crystalline MoZrC2 gate electrode on a-HfSiO4, with 4.5 O/nm² at the interface by ML-r2SCAN meta-GGA (remark: a learned potential made the glass; this method failed a lab check) => effective work function of the metal on the dielectric 4.15 eV
largely disordered PdY gate electrode on a-HfO2, with 7 O/nm² at the interface by ML-r2SCAN meta-GGA (remark: a learned potential made the glass; this method failed a lab check) => effective work function of the metal on the dielectric 3.66 eV
crystalline MoRuN2 gate electrode on a-Al2O3 by ML-r2SCAN meta-GGA (remark: a learned potential made the glass; this method failed a lab check) => effective work function of the metal on the dielectric 4.08 eV
crystalline MoSiN2 gate electrode on a-Al2O3 by ML-r2SCAN meta-GGA (remark: a learned potential made the glass; this method failed a lab check) => effective work function of the metal on the dielectric 3.78 eV
PbTc gate electrode on a-Al2O3, with 2 O/nm² at the interface by ML-r2SCAN meta-GGA (remark: a learned potential made the glass; this method failed a lab check) => effective work function of the metal on the dielectric 4.44 eV
crystalline ZrAlN2 gate electrode on a-ZrO2 by ML-r2SCAN meta-GGA (remark: a learned potential made the glass; this method failed a lab check) => effective work function of the metal on the dielectric 3.52 eV
Nb3Fe gate electrode on a-SiO2 by ML-r2SCAN meta-GGA (remark: a learned potential made the glass; this method failed a lab check) => effective work function of the metal on the dielectric 3.93 eV
Al3Ga gate electrode on a-ZrO2, with 2 O/nm² at the interface by ML-r2SCAN meta-GGA (remark: a learned potential made the glass; this method failed a lab check) => effective work function of the metal on the dielectric 3.65 eV
InBa gate electrode on a-HfO2 by ML-r2SCAN meta-GGA (remark: a learned potential made the glass; this method failed a lab check) => effective work function of the metal on the dielectric 3.26 eV
In3Ru gate electrode on a-HfO2 by ML-r2SCAN meta-GGA (remark: a learned potential made the glass; this method failed a lab check) => effective work function of the metal on the dielectric 3.92 eV
IrZr on amorphous Al2O3 by ML-r2SCAN meta-GGA (remark: a learned potential made the glass; this method failed a lab check) => effective work function of the metal on the dielectric 3.75 eV
Ni3Cd on amorphous HfO2 by ML-r2SCAN meta-GGA (remark: a learned potential made the glass; this method failed a lab check) => effective work function of the metal on the dielectric 3.99 eV
crystalline Hf3Zr gate electrode on a-Al2O3 by ML-r2SCAN meta-GGA (remark: a learned potential made the glass; this method failed a lab check) => effective work function of the metal on the dielectric 3.60 eV
largely disordered Pb3Ru gate electrode on a-Al2O3 by ML-r2SCAN meta-GGA (remark: a learned potential made the glass; this method failed a lab check) => effective work function of the metal on the dielectric 4.03 eV
crystalline NbAlC2 on amorphous Al2O3 by ML-r2SCAN meta-GGA (remark: a learned potential made the glass; this method failed a lab check) => effective work function of the metal on the dielectric 3.71 eV
HfSb on amorphous HfO2 with 2 O/nm² between them by ML-r2SCAN meta-GGA (remark: a learned potential made the glass; this method failed a lab check) => effective work function of the metal on the dielectric 3.70 eV
Ru3Cr on amorphous ZrO2 by ML-r2SCAN meta-GGA (remark: a learned potential made the glass; this method failed a lab check) => effective work function of the metal on the dielectric 4.35 eV
Y3Sn on amorphous SiO2 by ML-r2SCAN meta-GGA (remark: a learned potential made the glass; this method failed a lab check) => effective work function of the metal on the dielectric 3.31 eV
Ti3Al on amorphous Al2O3 by ML-r2SCAN meta-GGA (remark: a learned potential made the glass; this method failed a lab check) => effective work function of the metal on the dielectric 3.74 eV
LuNi on amorphous SiO2 by ML-r2SCAN meta-GGA (remark: a learned potential made the glass; this method failed a lab check) => effective work function of the metal on the dielectric 3.34 eV
MoV gate electrode on a-Al2O3 by ML-r2SCAN meta-GGA (remark: a learned potential made the glass; this method failed a lab check) => effective work function of the metal on the dielectric 3.94 eV
Pb3La on amorphous SiO2 by ML-r2SCAN meta-GGA (remark: a learned potential made the glass; this method failed a lab check) => effective work function of the metal on the dielectric 3.70 eV
Sb3Ru gate electrode on a-ZrO2, with 4.5 O/nm² at the interface by ML-r2SCAN meta-GGA (remark: a learned potential made the glass; this method failed a lab check) => effective work function of the metal on the dielectric 4.98 eV
crystalline TaWN2 on amorphous HfO2 by ML-r2SCAN meta-GGA (remark: a learned potential made the glass; this method failed a lab check) => effective work function of the metal on the dielectric 4.60 eV
V3Zr gate electrode on a-HfO2 by ML-r2SCAN meta-GGA (remark: a learned potential made the glass; this method failed a lab check) => effective work function of the metal on the dielectric 3.57 eV
NbTa gate electrode on a-Al2O3, with 2 O/nm² at the interface by ML-r2SCAN meta-GGA (remark: a learned potential made the glass; this method failed a lab check) => effective work function of the metal on the dielectric 3.96 eV
TaRu gate electrode on a-HfO2 by ML-r2SCAN meta-GGA (remark: a learned potential made the glass; this method failed a lab check) => effective work function of the metal on the dielectric 3.94 eV
crystalline Mo3WC4 gate electrode on a-Al2O3 by ML-r2SCAN meta-GGA (remark: a learned potential made the glass; this method failed a lab check) => effective work function of the metal on the dielectric 4.23 eV
MoPd on amorphous HfO2 with 7 O/nm² between them by ML-r2SCAN meta-GGA (remark: a learned potential made the glass; this method failed a lab check) => effective work function of the metal on the dielectric 5.38 eV
crystalline W3Lu gate electrode on a-ZrO2, with 7 O/nm² at the interface by ML-r2SCAN meta-GGA (remark: a learned potential made the glass; this method failed a lab check) => effective work function of the metal on the dielectric 3.68 eV
crystalline AgTi gate electrode on a-Al2O3 by ML-r2SCAN meta-GGA (remark: a learned potential made the glass; this method failed a lab check) => effective work function of the metal on the dielectric 3.82 eV
Ta3V gate electrode on a-HfSiO4, with 2 O/nm² at the interface by ML-r2SCAN meta-GGA (remark: a learned potential made the glass; this method failed a lab check) => effective work function of the metal on the dielectric 4.21 eV